Estimated by a model fitted to DFT

Formula & Space group & Case & Method & Result \\
\hline
HfO2 (hafnium oxide) & Pca21 & Na_Hf–Ta_Hf & ML-predicted HSE06 & E_bind (Na_Hf^{×} + Ta_Hf^{•} → (Na_Hf–Ta_Hf)^{•}, positive = bound) 0.31 eV \\
corundum (alumina) & - & Ti_Al–Cu_i & estimated HSE06 & E_bind (Ti_Al^{•} + Cu_i^{••} → (Ti_Al–Cu_i)^{•••}, positive = bound) -0.78 eV \\
low quartz (silica) & - & Re_Si–V_O & estimated HSE06 & E_bind (Re_Si^{••} + V_O^{••} → (Re_Si–V_O)^{••••}, positive = bound) -1.83 eV \\
4H-silicon carbide & P63mc & La_C–H_i & estimated HSE06 & E_bind (La_C^{••} + H_i^{•} → (La_C–H_i)^{•••}, positive = bound) 0.63 eV \\